Surrogate-model predictions

formula, functional, remark, work of separation [J/m²]
film of Cr (111) on TiTc (100), ML-predicted r2SCAN+rVV10, -, 5.25
CuZn (110) on a HfC (110) substrate, ML-predicted r2SCAN+rVV10, "this method has passed no lab check, and failed one on pairs that react", 3.47
film of AlGaN2 (100) [wurtzite (11-20)] on rhombohedral LaAlO3 (11-20), ML-predicted r2SCAN+rVV10, -, 2.2
film of ScSe (100) on HfPdSn (100), ML-predicted r2SCAN+rVV10, this method failed a lab check: work of separation, 1.33